Sr6NiAg2Pt (P4/mmm)
functional: ML-r2SCAN
bulk modulus −V(∂P/∂V): 28 GPa

BaLa5As6 (C2/m)
functional: ML-r²SCAN+rVV10
bulk modulus −V(∂P/∂V): 63 GPa

Li6PbMoS8 (F-43m)
functional: ML-r2SCAN
bulk modulus −V(∂P/∂V): 30 GPa

TeCo2Y3 (Cmmm)
functional: ML-r2SCAN
bulk modulus −V(∂P/∂V): 67 GPa

ScAsP2 (P4/mmm)
functional: ML-r2SCAN
bulk modulus −V(∂P/∂V): 97 GPa

Ag4CdV5O15Cl (P4)
functional: ML-r2SCAN
bulk modulus −V(∂P/∂V): 62 GPa

Zn2Mn(AsO4)2 (P-1)
functional: ML-r²SCAN+U
bulk modulus −V(∂P/∂V): 82 GPa

TeCd2Al2 (I4/mmm)
functional: ML-r2SCAN
bulk modulus −V(∂P/∂V): 47 GPa

Zr2SnSb3 (P-4m2)
functional: ML-r2SCAN
bulk modulus −V(∂P/∂V): 92 GPa

SrSn2P2 (P41)
functional: ML-r2SCAN
bulk modulus −V(∂P/∂V): 39 GPa

La2ScAlF12 (P-1)
functional: ML-r2SCAN
bulk modulus −V(∂P/∂V): 63 GPa

La3Zn2Au4 (C2/m)
functional: ML-r2SCAN
bulk modulus −V(∂P/∂V): 75 GPa